Estimates, from a fitted model

compound | ML-estimated E_g [eV]
ZnH2C4S4N4 3.65
AgH4Ge2S2N3 3.12
Ga2GeO3 2.58
P0.95Sn0.05 1.14
Sn2SbS1.59Se0.41I3 1.55
Tl4K9(SbS3)4 2.28
rubidium boride (RbB15) 0.87
potassium cesium iodide (K0.5Cs0.5I) 5.72
GaAs0.99N0.01 1.31
BaTi0.5Hf0.5O3 3.34
SiHg2Te2Se2 1.32
Mg3Sb1.67Bi0.33 0.46
SrCu2SnS2Se2 1.79
Co2(ONa)3Br 2.65
Al2SnO3F2 4.27
ytterbium indium sulfide (YbIn3S6) 1.35
K2Cr0.01V0.99CuS4 1.80
Cs3Sb2I2.7Br6.3 2.27
GaP0.54Sb0.46 1.47
Lu0.54Nd0.46VO4 3.57
cesium lithium ruthenium oxide (Cs3Li18RuO16) 1.75
strontium gadolinium niobium oxide (Sr2GdNbO6) 3.98
barium strontium silicide (Ba0.67Sr0.33Si2) (#62) 1.32
rubidium dysprosium copper telluride (Rb2DyCu3Te4) 1.24